These calculated values have been blurred a little, so none is exact

approximate HSE06 gives Al on Si's site next to interstitial Cu in α-quartz SiO2 (P3221) a binding energy of the complex (positive = bound) for Al(Si)⁻ + Cuᵢ²⁺ -> (Al(Si)-Cuᵢ)⁺ of 2.6 eV.